Estimates, from a fitted model

# ML-estimated average volume per atom [Å³]; ML-estimated melting point [K]; ML-estimated Debye temperature [K]
Be5ZnSi3N8 is 8.55 2007 1000
K2PdBr2.5Cl1.5 is 31.8 728 160
Sr0.9Na0.05Nd0.005La0.045RuO3 is 12.31 1753 420
calcium platinum nitride (Ca2PtN2) is 16.20 1642 350
Na2CdGeO4 is 14.27 1409 340
BaV3SeF15 is 14.68 696 250
Hf3AlC2 is 15.14 2801 450
Nd2Ge2CN2 is 17.17 1579 350
copper cobalt iron sulfide (CuCo0.1Fe0.9S2) is 18.05 1205 300
SiN3F7 is 17.13 220 200
strontium cadmium rhenium silicide (Sr1.8Cd0.2Re3Si5) is 18.44 1855 330
GaFePt intermetallic is 14.30 1293 250
cesium rhodium fluoride (Cs2RhF6) is 19.47 796 160
Br6Hg3Te2Zr is 32.1 712 120
TiO0.2S1.8 is 18.61 1398 340
Ga2Os intermetallic is 14.21 1671 410
BaSi2Se4 is 27.7 1190 200
Ni4As2S9 is 17.99 1039 330
HgH4C3SeCl2 is 15.55 402 150
strontium tin phosphide (Sr3Sn2P4) is 27.4 1396 290
LuO6GaC5 is 15.55 1044 310
KCrBrO3 is 20.0 670 200
KSnTeO4F is 16.30 1141 270
erbium tantalum sulfide (ErTaS4) (I41/amd) is 22.0 1748 250
K3Sb2N3O9F6 is 15.07 585 230
KCuAs3O9 is 13.89 1103 350
ZrHg3Se2F6 is 18.67 925 180
SH4OCl (P21/c) is 12.94 319 260
CoIH6C2SO4 is 12.70 548 250
CrI3O9 is 14.46 865 270
AlAg7S3Se2 is 20.6 1148 170
Fe5H4SNClO3 is 11.76 1083 350